AsCaCo6CuHf6LaSb7 (R3m)
functional: ML-r²SCAN
cohesive energy: 4.97 eV per atom

Lu5Pb3Bi (P63/mcm)
functional: ML-r²SCAN
cohesive energy: 4.19 eV per atom

Ir5Ni4Pd (P4/mmm)
functional: ML-r²SCAN
cohesive energy: 5.76 eV per atom

In6Fe5Mo5 (C2/m)
functional: ML-r²SCAN
cohesive energy: 3.98 eV per atom

CuScO (P4/nmm)
functional: ML-r²SCAN+rVV10
cohesive energy: 5.85 eV per atom

AlCoMgRu (F-43m)
functional: ML-r²SCAN
cohesive energy: 4.28 eV per atom

Cs2O (R-3m)
functional: ML-r²SCAN+rVV10
cohesive energy: 2.64 eV per atom

Br6Na4Tl (P4/mnc)
functional: ML-r²SCAN+rVV10
cohesive energy: 2.85 eV per atom

O16ReYZr6 (I422)
functional: ML-r²SCAN
cohesive energy: 7.17 eV per atom

Br2F17P3Rb4 (P1)
functional: ML-r²SCAN+rVV10
cohesive energy: 4.01 eV per atom

CoHPO3·H2O (Pca21)
functional: ML-r²SCAN
cohesive energy: 4.36 eV per atom

H4Hf2PoTe (P31m)
functional: ML-r²SCAN
cohesive energy: 3.77 eV per atom

La4MgZn2 (R-3m)
functional: ML-r²SCAN
cohesive energy: 3.05 eV per atom

NiPd2Sn6 (P-31m)
functional: ML-r²SCAN
cohesive energy: 3.78 eV per atom

BCo3Ga2Ge3 (P63/mcm)
functional: ML-r²SCAN
cohesive energy: 4.18 eV per atom

MnTbSe (Pca21)
functional: ML-r²SCAN
cohesive energy: 4.49 eV per atom

ScZn4Ag (F-43m)
functional: ML-r²SCAN
cohesive energy: 2.28 eV per atom

TlBiReIrO6 (P21/m)
functional: ML-r²SCAN
cohesive energy: 4.90 eV per atom

AsBeNaO4 (I-4)
functional: ML-r²SCAN
cohesive energy: 4.77 eV per atom

BiRb3Te4 (P2/c)
functional: ML-r²SCAN+rVV10
cohesive energy: 2.65 eV per atom

C34H32CoN6O6 (P-1)
functional: ML-r²SCAN+rVV10
cohesive energy: 5.09 eV per atom

AsBa (I-4m2)
functional: ML-r²SCAN
cohesive energy: 3.64 eV per atom

CaCr6Ge6 (P6/mmm)
functional: ML-r²SCAN
cohesive energy: 3.67 eV per atom

EuLaPdS2Se (Cmcm)
functional: ML-r²SCAN
cohesive energy: 4.98 eV per atom

Ca2Pt2Sr (P21/m)
functional: ML-r²SCAN
cohesive energy: 4.34 eV per atom

Co4Fe6Ga2Li3Mn5 (P63/mcm)
functional: ML-r²SCAN
cohesive energy: 3.71 eV per atom

Mn3Nb8RhSe24 (C2/m)
functional: ML-r²SCAN+rVV10
cohesive energy: 4.63 eV per atom

Rb2AgAsSe4 (P-1)
functional: ML-r²SCAN
cohesive energy: 2.85 eV per atom

Al3As4Zn (I-42m)
functional: ML-r²SCAN
cohesive energy: 3.40 eV per atom

BiBr4NaU (Imma)
functional: ML-r²SCAN+rVV10
cohesive energy: 3.46 eV per atom

N2O7Ru (Cmme)
functional: ML-r²SCAN+rVV10
cohesive energy: 4.10 eV per atom

BrFPb (Pnma)
functional: ML-r²SCAN
cohesive energy: 3.45 eV per atom